Machine-learning estimates, not calculations

ML-HSE06 gives the C_Si-C_i complex in alpha-quartz SiO2 an energy lowering upon pairing, C_Si(0) + C_i(+1) → C_Si–C_i(+1) of 2.42 eV.
estimated HSE06 predicts that Ti on Si's site next to interstitial Cu in diamond cubic Si (space group Fd-3m) (remark: shallow levels aren't counted) has a ε(+1/0) above the valence band maximum of 1.01 eV.
estimated HSE06 gives an interstitial Cu atom next to substitutional W on the Hf site in m-HfO2 a pair binding energy at total charge +1 of 0.39 eV.
ML-predicted HSE06 predicts that the nearest-neighbour pair of a single Y atom replacing Ga and one Cl atom in an interstitial position in wurtzite GaN has a binding energy (positive if they attract) (Y_Ga(0) + Cl_i(-1) → Y_Ga–Cl_i(-1)) of 0.58 eV.
surrogate HSE06 gives a vacant Al site beside La replacing an Al atom in wurtzite AlN a neutral binding energy of 1.04 eV.
estimated HSE06 predicts that a complex of a C interstitial and a Cr atom at an interstitial site in 4H-SiC (space group P63mc) (remark: shallow levels aren't counted) has a position of the +1/0 level above the VBM of 1.63 eV.
ML-HSE06 predicts that Cd on Al's site next to Hf on Al's site in θ-Al2O3 has a binding energy (positive if they attract) (Cd_Al(-1) + Hf_Al(-1) → Cd_Al–Hf_Al(-2)) of -0.06 eV.
surrogate r2SCAN predicts that diffusing Lu interstitials in charge state +3 in bulk 2H-MoS2 has a diffusion barrier of 1.46 eV.
ML-predicted HSE06 gives a nearest-neighbor pair of a nickel atom at an interstitial site and a beryllium atom occupying a gallium site in monoclinic Ga2O3 (remark: shallow levels aren't counted) a position of the 0/-1 level above the VBM of 3.83 eV.
ML-estimated HSE06 gives Hf at a site normally held by Zr with Cd substituting for Zr as its nearest neighbour in m-ZrO2 (remark: shallow levels aren't counted) a transition level above valence band (0/-2) of 1.16 eV.
surrogate HSE06 predicts that a F_i interstitial beside substitutional Ge on the C sublattice in diamond has an energy released by the reaction Ge_C(0) + F_i(-1) + h⁺ → Ge_C–F_i(0) of 0.41 eV.